ML estimates for real and hypothetical materials:

At the ML-r2SCAN meta-GGA level, WIr3 on InAs(110) shows an interfacial energy σ of 1.42 J m⁻².
According to ML-HSE06 + spin-orbit coupling, the ZnxMg1−xSe (x = 0.75)/In0.5Al0.375Ga0.125As0.9375P0.0625 heterojunction, (001) orientation, at the in-plane lattice constant of GaAs (remark: this method failed a lab check) has a conduction band discontinuity ΔE_c (positive if higher in In0.5Al0.375Ga0.125As0.9375P0.0625) of -0.13 eV.
According to ML-r2SCAN meta-GGA, the CaNiGe(100) surface (No. 62) has a work function φ of 2.41 eV.
At the ML-HSE06 hybrid DFT level, CoV2N3 (Amm2) shows an estimated band gap of 0.00 eV.
According to ML-r2SCAN meta-GGA, HfTa6Ti4Ag3Rh4 (No. 194) has a formation energy of -0.30 eV atom⁻¹.
According to ML-r2SCAN meta-GGA, the (301) surface of Ca2RuNbO6 (I4/m) has a surface energy σ of 1.44 J m⁻².
According to ML-r2SCAN+rVV10 with HSE06 band edges, a RbTmO2(0001)/AlInAs2(001) [zincblende (100)] heterostructure (remark: 4f levels left out) has a valence band discontinuity ΔE_v (positive if higher in RbTmO2) of 0.22 eV.
At the ML-DD-RSH-CAM with spin-orbit coupling level, ordered Mg0.75Zn0.25In2Se4 (No. 10) shows an estimated band gap of 1.24 eV.
According to ML-r2SCAN meta-GGA, the (105) surface of Ti2O3 (Immm) has a surface energy σ of 1.12 J m⁻².
According to ML-HSE06 hybrid DFT, amorphous Ge–Si–Se (10 at.% Ge, 5 at.% Si and 85 at.% Se) (remark: a learned potential made the glass) has an estimated band gap excluding tail states of 2.36 eV.
At the ML-r2SCAN+rVV10 with HSE06 band edges level, Ge on In's site in InAl2Sb3 (Cc) (in the growth that favours it most) (remark: further charges may be stable) shows a formation energy ΔE_f with the Fermi level at the center of the bandgap of 0.80 eV.
At the ML-r2SCAN+U level, chromium(III) vanadate (No. 109) (at 300 K) shows a lattice thermal conductivity κ_pure of isotopically pure material of 8.6 W m⁻¹ K⁻¹.
At the ML-r2SCAN meta-GGA level, amorphous SnInSiOx (Sn:In:Si = 81:13:6) (remark: a learned potential made the glass) shows a static dielectric constant of 14.3.
According to ML-r2SCANh, Hf4Ta2O13 (No. 46) (remark: without LO-TO splitting) has a highest phonon wavenumber at q = 0 (without LO–TO splitting) of 868 1/cm.
At the ML-r2SCAN meta-GGA level, Ni7N (Fm-3m) (remark: without LO-TO splitting) shows a highest phonon wavenumber at q = 0 (without LO–TO splitting) of 546 1/cm.
According to ML-HSE06 hybrid DFT, V6CrHg3PdO22 (P-1) has a high-frequency dielectric constant of 4.39.
At the ML-r2SCAN meta-GGA level, Ba2GdPaS6 (No. 225) shows a m_h* of 0.79 mₑ.
According to an ML model of the study of adsorption in HSE06+D4 (starting from r2SCAN's structures), the MoSb2O6(001) surface (No. 42) has an adsorption energy ΔE_H calculated with HSE06+D4 of -0.29 eV.
At the ML model of a dielectric-dependent hybrid + spin-orbit coupling level, YInO3/BaTi0.75Ge0.25O3 on Ba0.5Pb0.5Hf0.75Sn0.25O3(001) (remark: this method failed a lab check) shows a valence band discontinuity ΔE_v (positive if higher in YInO3) of -0.23 eV.
According to ML-r2SCAN meta-GGA, the Al4GeC4(101) surface (No. 58) has a surface energy σ of 1.76 J m⁻².
According to ML-r2SCAN+rVV10, Sr3GeSe2S2 (Cm) has a formation energy of -1.88 eV atom⁻¹.
According to ML-r2SCANh, LiZnTiTaO6 (No. 146) has an ε_s of 31.8.
According to ML-r2SCAN meta-GGA, Zr4GeAs (No. 124) has a shear modulus of 89 GPa.
At the ML model of the study of adsorption in HSE06 (starting from r2SCAN's structures) level, the (10-1) surface of Ca2CoIrO6 (C2/m) shows an OH adsorption energy (HSE06) of 0.38 eV.